{"formula": "trigonal Ca3SeS2", "sg": "P-3m1", "case": "Y_S, in the growth limit that most favours this defect", "xc": "ML-r2SCAN with HSE06 band edges", "remark": "further charges may be stable", "formation energy with the Fermi level at midgap [eV]": 1.7}
{"formula": "amorphous Si74B15Al11 oxide", "xc": "ML-r2SCAN+rVV10", "remark": "a learned potential made the glass", "energy of formation from the elements [eV per atom]": -2.9}
{"formula": "Ti2Pd3 on c-BN(001)", "xc": "ML-r²SCAN", "interfacial energy [J/m^2]": 2.9}
{"formula": "BaAgAuGe2", "sg": "I-4m2", "case": "Au and Ag on each other's sites, charge: 0", "xc": "ML-r²SCAN", "antisite pair formation energy (nearby sites) [eV]": 0.0}
{"formula": "hexagonal TaAl3C4", "sg": "P63/mmc", "xc": "ML-r2SCAN, quasi-harmonic to first order", "average linear CTE at 300 K (r2SCAN) [×10⁻⁶ K⁻¹]": 7}
{"formula": "AlGaN (6.25% Al)/InGaN (25% In), coherently strained to (0001)-oriented GaN", "xc": "ML-HSE06 with spin–orbit coupling", "remark": "this method failed a lab check", "barrier height for electrons going from the first layer to the second layer [eV]": -0.7}
{"formula": "rhombohedral WTlNi2O6", "sg": "R3", "xc": "ML-r²SCAN", "estimated bandgap [eV]": 0.3}
{"formula": "Na2W2O7", "sg": "P-1", "case": "O vacancy", "xc": "ML-DD-RSH-CAM", "remark": "further charges may be stable", "E(+1/0) - E_VBM [eV]": 5.5}